These notes report only estimates from a machine-learned model of what the named methods would give, not calculations or measurements. Some random noise has been added.

The entry for titanium at an interstitial site sitting between the a-Al2Hf2O7 film and the Si (001) surface (remark: an idealized interface; a learned potential made the glass) records the ML-r2SCAN interfacial dopant segregation energy as -0.71 eV.
In ML-r2SCAN, the segregation energy (energy change on moving the dopant from inside the semiconductor to its most stable interface site) associated with an extra ruthenium atom between lattice sites in the interfacial region of NiGa/SiGe (001) (remark: an idealized interface) is about -2.19 eV.
With ML-r2SCAN, the bulk-to-interface transfer energy (dopant energy at the best interface site minus that in the semiconductor) for a single sodium interstitial at an interface site in the BaSi6 (relaxed from COD 8103027)/Si (001) stack (remark: an idealized interface) is about -2.1 eV.
Entry for scandium at an interstitial site at the buried interface of a-Dy0.6Hf0.4O1.7-covered SiGe3 (001) (remark: an idealized interface; a learned potential made the glass): ML-r2SCAN segregation energy (energy change on moving the dopant from inside the semiconductor to its most stable interface site) = -6.30 eV.
In ML-r2SCAN, the interfacial segregation energy (energy at the preferred interface site, taking the semiconductor interior as zero) associated with the magnesium-on-Si substitution at the interface that SiGe3 (001) forms with a-Ta0.8Zr0.2O2.4 (remark: an idealized interface; a learned potential made the glass) is -1.81 eV.
Within ML-r2SCAN, the bulk-to-interface transfer energy (dopant energy at the best interface site minus that in the semiconductor) for substitutional boron on the Si site at the interface that Si (110) forms with Ga (α-gallium) (remark: an idealized interface) comes to -0.4 eV.
